Surrogate-model predictions for known or invented materials (not simulated directly):

ML-r2SCAN run on Hf4Tl2P2Pb2O13(20-1) slab (C2/c, #15) finished: VBM depth below vacuum = 5.79 eV